Formula  Method  Unrelaxed work of separation W$_{sep}$ [J/m^2]
monolayer α-In2Se3 (octahedral In down) on Ni(100)  ML-r2SCAN+rVV10  4.27